Estimated by a model fitted to DFT

Calculations on the C–Fe complex (C(Ga)–Fe(Ga)) in zinc-blende GaAs with estimated DFT-HSE06 yield an E_bind (Fermi energy at mid-gap, isolated defects minus complex) of 0.44 eV.
Calculations on the F–N complex (F(i)–N(i)) in B4 ZnO with surrogate DFT-HSE06 yield an E_bind (neutral pair from neutral constituents, isolated defects minus complex) of 1.95 eV.
Calculations on In on Si's site next to W on C's site in 4H-SiC in P63mc with surrogate DFT-HSE06 yield an E_bind (neutral pair from neutral constituents, isolated defects minus complex) of 2.92 eV.
Calculations on Cd on Zr's site next to In on Zr's site in monoclinic ZrO2 in P21/c with surrogate DFT-HSE06 yield an E_bind ((Cd(Zr)-In(Zr))⁺¹ formed from Cd(Zr)⁺¹ + In(Zr)⁰, isolated defects minus complex) of 0.75 eV.
Calculations on the Al–C complex (Al(Si)–C(Hf)) in HfSiO4 in I4_1/amd, No. 141 with estimated DFT-HSE06 (remark: shallow levels aren't counted) yield a (-4/-5) CTL below the CBM of 0.6 eV.
With ML-DFT-r2SCAN, we obtain for diffusion of O-site P via O vacancies in hexagonal La2O3 in P-3m1, No. 164 (q = +3) a migration barrier of 1.52 eV.
With ML-estimated DFT-HSE06, we obtain for the Al–Ti complex (Al(Mo)–Ti(Mo)) in molybdenite (MoS2) in P6_3/mmc, No. 194 an E_bind ((Al(Mo)-Ti(Mo))⁻² formed from Al(Mo)⁻¹ + Ti(Mo)⁻¹, isolated defects minus complex) of -0.04 eV.
Calculations on the Mo–S complex (Mo(B)–S(N)) in c-BN with ML-predicted DFT-HSE06 yield an E_bind ((Mo(B)-S(N))⁺³ formed from Mo(B)⁺² + S(N)⁺¹, isolated defects minus complex) of -1.64 eV.
With ML-DFT-HSE06, we obtain for the B–Nb complex (B(Ga)–Nb(In)) in CuAu-I ordered GaInAs2 in P-4m2, No. 115 (an ordered alloy) an E_bind ((B(Ga)-Nb(In))⁰ formed from B(Ga)⁰ + Nb(In)⁰, isolated defects minus complex) of 0 eV.
With surrogate DFT-HSE06, we obtain for the Cl–W complex (Cl(O)–W(Ge)) in α-quartz GeO2 in P3_121, No. 152 (remark: shallow levels aren't counted) a (+2/+1) CTL below the CBM of 3.1 eV.
With ML-DFT-HSE06, we obtain for the Mo–P complex (Mo(In)–P(In)) in ZB InP an E_bind (neutral pair from neutral constituents, isolated defects minus complex) of 0.59 eV.
With surrogate DFT-HSE06, we obtain for the C–Zr complex (C(Si)–Zr(Si)) in β-Si3N4 in P6_3/m, No. 176 an E_bind ((C(Si)-Zr(Si))⁻⁴ formed from C(Si)⁻² + Zr(Si)⁻², isolated defects minus complex) of 1.23 eV.
With ML-estimated DFT-HSE06, we obtain for Sb on Zr's site next to Ti on Zr's site in ZrSiO4 in I41/amd an E_bind ((Sb(Zr)-Ti(Zr))⁻² formed from Sb(Zr)⁻¹ + Ti(Zr)⁻¹, isolated defects minus complex) of -0.11 eV.
Calculations on La on Mg's site next to Mn on Mg's site in MgO in Fm-3m with ML-estimated DFT-HSE06 (remark: shallow levels aren't counted) yield a (+1/0) CTL above the VBM of 5.24 eV.
Calculations on the Mo–Y complex (Mo(Ga)–Y(Ga)) in hexagonal GaN with estimated DFT-HSE06 (remark: shallow levels aren't counted) yield a (+1/0) CTL above the VBM of 2.52 eV.
Calculations on S migration by the vacancy mechanism in SnO in P4/nmm (tetragonal, on O's site, paired with a vacancy of O, charge 0) with ML-DFT-r2SCAN yield a migration barrier of 1.97 eV.
With ML-predicted DFT-HSE06, we obtain for Be on Zr's site next to interstitial O in HfZrO4 in Pc (an ordered alloy) (remark: shallow levels aren't counted) a (+1/0) CTL above the VBM of 0.95 eV.
With ML-estimated DFT-HSE06, we obtain for Lu on Hf's site next to interstitial N in monoclinic HfO2 in P21/c an E_bind ((Lu(Hf)-N(i))⁺² formed from Lu(Hf)⁻¹ + N(i)⁺³, isolated defects minus complex) of 1.11 eV.
With ML-DFT-HSE06, we obtain for the Ti–Fe complex (Ti(Sn)–Fe(i)) in cassiterite (SnO2) (remark: shallow levels aren't counted) a (+3/+2) CTL above the VBM of 0.82 eV.
Calculations on the B–Ga complex (B(La)–Ga(Al)) in rhombohedral AlLaO3 with estimated DFT-HSE06 (remark: shallow levels aren't counted) yield a (-2/-4) CTL above the VBM of 5.26 eV.
Calculations on the Sn–O complex (Sn(C)–O(i)) in cubic diamond (C) with surrogate DFT-HSE06 yield an E_bind (neutral pair from neutral constituents, isolated defects minus complex) of 0.55 eV.
Calculations on the Al–Re complex (Al(Si)–Re(Si)) in alpha-quartz SiO2 with estimated DFT-HSE06 (remark: shallow levels aren't counted) yield a (0/-1) CTL below the CBM of 2.49 eV.
With ML-DFT-HSE06, we obtain for the Be–Cl complex (Be(Zn)–Cl(Se)) in zinc-blende ZnSe an E_bind (neutral pair from neutral constituents, isolated defects minus complex) of 0.1 eV.
With estimated DFT-HSE06, we obtain for the Mg–Co complex (Mg(W)–Co(i)) in 2H-WSe2 (remark: shallow levels aren't counted) a (-1/-2) CTL above the VBM of 0.77 eV.
Calculations on Cd on In's site next to Sn on In's site in bixbyite In2O3 in Ia-3 with ML-DFT-HSE06 yield an E_bind ((Cd(In)-Sn(In))⁰ formed from Cd(In)⁻¹ + Sn(In)⁺¹, isolated defects minus complex) of 0.47 eV.
With ML-predicted DFT-HSE06, we obtain for interstitial Fe (Fe(i)) diffusion in ordered crystalline ZnGaInO4 in P2/m, No. 10 (q = +1) a migration barrier of 0.34 eV.
Calculations on the As–Mg complex (As(Si)–Mg(Si)) in Si2N2O in Cmc2_1, No. 36 with ML-predicted DFT-HSE06 yield an E_bind (neutral pair from neutral constituents, isolated defects minus complex) of 4.28 eV.
Calculations on the Ga–Ta complex (Ga(Al)–Ta(Al)) in α-Al2O3 in R-3c, No. 167 with surrogate DFT-HSE06 yield an E_bind (neutral pair from neutral constituents, isolated defects minus complex) of 0.23 eV.
With ML-estimated DFT-HSE06, we obtain for interstitial He (He(i)) diffusion in β-Ga2O3 in C2/m, No. 12 (q = 0) a migration barrier of 0.53 eV.
Calculations on interstitial Ge (Ge(i)) diffusion in bulk 2H-WS2 in P6_3/mmc, No. 194 (q = +4) with ML-DFT-r2SCAN yield a migration barrier of 1.51 eV.
Calculations on diffusion of N-site Al via N vacancies in WC-type TaN in P-6m2, No. 187 with ML-DFT-r2SCAN yield a migration barrier of 5.18 eV.
Calculations on diffusion of P-site Si via P vacancies in zinc-blende GaP in F-43m, No. 216 (q = 0) with surrogate DFT-r2SCAN yield a migration barrier of 2.82 eV.